Predictions of a model fitted to DFT for materials that may not exist.

Formula, Space group, Theory, Single-crystal elastic constant C44 [GPa]
Sr5YFe6, Cmmm, ML-DFT (r2SCAN), 15.4
Sc3Ag3Mo2Au intermetallic, P-62m, ML-DFT (r2SCAN), 50.3